Estimates for ideal, clean interfaces

ML-predicted r2SCAN+rVV10 run on cerium(001) coating on boron nitride (110) (zinc blende type) (remark: this method failed its lab check) finished: ideal work of separation = 1.9 J/m^2
ML-predicted r2SCAN+rVV10 run on Pm-3m TiTc(100) on P21/m HfSe3(10-1) (remark: this method failed a lab check: work of separation) finished: ideal work of separation = 3 J/m^2
ML-predicted r2SCAN+rVV10 run on tin monosulfide (100) covered by calcium bromide (100) finished: ideal work of separation = 0.2 J/m^2
ML-predicted r2SCAN+rVV10 run on Nb5B6(010) covered by trivanadium silicide (110) finished: ideal work of separation = 5 J/m^2
ML-predicted r2SCAN+rVV10 run on CaZnF4(101) covered by protactinium(110) (remark: this method failed a lab check: work of separation) finished: ideal work of separation = 2.7 J/m^2
ML-predicted r2SCAN+rVV10 run on P6/mmm TaB2(0001) on P63/mmc Lu(10-11) finished: ideal work of separation = 4.9 J/m^2
ML-predicted r2SCAN+rVV10 run on zirconium(0001) coating on Y-terminated aluminium diboride-structured yttrium diboride (0001) (remark: this method has passed no lab check, and failed one on pairs that react) finished: ideal work of separation = 2.5 J/m^2
ML-predicted r2SCAN+rVV10 run on titanium monoselenide (10-10) covered by Nb2B3(010) finished: ideal work of separation = 2.4 J/m^2